# Machine-learning estimates for materials that may not exist (not calculations)

Calculations on La3Rh2Ge3 (Cmcm) with ML-r2SCAN yield a bulk modulus of 82 GPa.

With ML-r2SCAN+rVV10, we obtain for LiTl3Ga5CuTe10 (I-42d) (at 300 K) an isotopically pure lattice thermal conductivity of 0.4 W/(m K).

Calculations on the (001) face of NaGdFeH6 (P21) (from the bulk band edges) with ML-HSE06 yield an ionization energy of 4.7 eV.

Calculations on CdSn3 (Pm-3m) with ML-r2SCAN yield a bulk modulus of 51 GPa.

Calculations on Mn3GaH (P4mm) with ML-r2SCAN yield a phonon-limited resistivity at 300 K of 34 μΩ cm.

Calculations on Ga8SbP7 (F-43m) with ML-HSE06 yield an estimated band gap of 1.5 eV.

With ML-r2SCAN, we obtain for Sc2PdZn (Fm-3m) a plasma frequency of 5.0 eV.

With ML-HSE06, we obtain for CaZnF4 (P21/c) an estimated band gap of 7.3 eV.

With ML-r2SCANh, we obtain for AlTiSbO6 (P42nm) a formation energy of -2.7 eV per atom.

With ML-r2SCAN, we obtain for an amorphous SiO2/HfO2 gate stack with 75% C–25% Mg oxide dipole layer (remark: a learned potential made the glass; this method failed a lab check; the HfO2 is largely crystalline) a threshold shift of -0.54 V.

With ML-r2SCAN+rVV10, we obtain for Ti at infinite dilution in Sb (R-3m) a heat of solution from its element of 0.7 eV.

Calculations on NaLiCeSe3 (P21/m) with ML-r2SCAN and r2SCAN+rVV10 yield a static dielectric constant of 15.

With ML-r2SCAN, we obtain for ScAlGeO5 (Pbam) a shear modulus of 104 GPa.

With ML-r2SCAN, we obtain for LaMnCoGe2 (I-4m2) an estimated band gap of 0.0 eV.

With ML-r2SCAN, we obtain for amorphous As6Nb16S72Sb6 (remark: a learned potential made the glass) a static dielectric constant of 12.

Calculations on Ba6MoZn5 (Cmmm) with ML-r2SCAN yield a phonon-limited resistivity at 300 K of 94 μΩ cm.